## PtCoO2/O-terminated diamond (100)
ML-r2SCAN meta-GGA results
interface energy E_int: -2.85 J/m²

## TaAl3/O-terminated diamond (111)
ML-r2SCAN meta-GGA results
interface energy E_int: -5.70 J/m²

## MgB2/Cd2SeTe (110)
ML-r2SCAN meta-GGA results
interface energy E_int: 0.67 J/m²

## VRh/H-terminated diamond (100)
ML-r2SCAN meta-GGA results
interface energy E_int: 2.42 J/m²

## CoGa3/GaP (110)
ML-r2SCAN meta-GGA results
interface energy E_int: 0.99 J/m²

## ZrN/SiGe (100)
ML-r2SCAN meta-GGA results
interface energy E_int: 1.60 J/m²

## Ca5Au3/AlP (110)
ML-r2SCAN meta-GGA results
interface energy E_int: -0.15 J/m²

## PdGa5 on α-Ga2O3(0001)
ML-r2SCAN meta-GGA results
interface energy E_int: 0.82 J/m²

## Co on diamond(001)
ML-r2SCAN meta-GGA results
interface energy E_int: 4.39 J/m²

## ScPt3/diamond (100)
ML-r2SCAN meta-GGA results
interface energy E_int: 4.34 J/m²

## PdAs2/CdSe (000-1)
ML-r2SCAN meta-GGA results
interface energy E_int: 0.89 J/m²

## Y5Si3 on Ga2AsSb(001)
ML-r2SCAN meta-GGA results
interface energy E_int: -0.94 J/m²

## CuAl2 on SiGe(110)
ML-r2SCAN meta-GGA results
interface energy E_int: 1.00 J/m²

## Cr3Ga/ZnO (000-1)
ML-r2SCAN meta-GGA results
interface energy E_int: 1.18 J/m²

## Ir/In2AsP (110)
ML-r2SCAN meta-GGA results
interface energy E_int: 0.79 J/m²

## Ir/SiGe (100)
ML-r2SCAN meta-GGA results
interface energy E_int: -1.15 J/m²